Estimated by a model fitted to DFT

When Zr in interstitial configuration, q = 0 in silicon is calculated with ML-r2SCAN, the migration barrier is 2.2 eV.